Surrogate-model predictions

When Be on Sc's site next to P on Sc's site in cubic Sc2O3 (Ia-3) is calculated with ML-predicted HSE06 (remark: shallow levels aren't counted), the +3/+2 thermodynamic level below the CBM is 5.09 eV.
When substitutional As on the Ge site and a single Li interstitial on neighbouring sites in rutile GeO2 is calculated with surrogate HSE06 (remark: shallow levels aren't counted), the +2/0 transition level relative to the CBM (downward) is 0.71 eV.